These calculated values have been blurred a little, so none is exact.

With exchange and correlation described by approximate r2SCAN, the lowest energy found at a separation of 5.06 Å relative to the nearest-neighbor pair (charge state +1) for the Cl_S–Mo_W center in 2H-WS₂ is -0.2 eV.
Within the approximate r2SCAN approximation, the lowest energy found at a separation of 4.31 Å relative to the nearest-neighbor pair (charge state -1) for Ca on Zr's site next to F on O's site in monoclinic ZrO2 (P21/c) takes the value about 0.37 eV.
Applied to the Si_Ga–Va_N center in wurtzite GaN (P6₃mc) (remark: Si_Ga–v_N(+4) may not be converged), approximate r2SCAN gives the lowest energy found at a separation of 3.73 Å relative to the nearest-neighbor pair (charge state +4) as about -0.55 eV.
Estimated lowest energy found at a separation of 4.21 Å relative to the nearest-neighbor pair (charge state +3) for the F_O–Va_O center in MgO (Fm3̄m) (approximate r2SCAN): 0.0 eV.
Question: For the Al_Ge–As_Ge center in diamond-cubic Ge, what is the lowest energy found at a separation of 5.68 Å relative to the nearest-neighbor pair (charge state 0) in approximate r2SCAN? Answer: about 0.8 eV.
Question: For the C_O–Ta_Hf center in HfZrO₄ (Pc, ordered alloy), what is the lowest energy found at a separation of 4.43 Å relative to the nearest-neighbor pair (charge state -1) in approximate r2SCAN? Answer: about 0.9 eV.
